Machine-learning estimates, not calculations

Crystal  Method  Remark  Result
In(101) on top of calcite-structured MgCO3(10−14)  surrogate r²SCAN+rVV10  this method failed a lab check: a work of adhesion's change between two substrates  interface separation energy 0.33 J m-2
Na(110) on top of ilmenite-structured ZnTiO3(10−14)  surrogate r²SCAN+rVV10  this method failed a lab check: a work of adhesion's change between two substrates  interface separation energy 1.15 J m-2
P4/mmm TiAl(001) on Aem2 Bi2TeO5(100)  surrogate r²SCAN+rVV10  this method failed a lab check: work of separation  work of separation per unit area 3.93 J m-2
TiN(001) on top of wolframite-structured MgWO4(−111)  surrogate r²SCAN+rVV10  this method failed a lab check: a work of adhesion's change between two substrates  interface separation energy 1.06 J m-2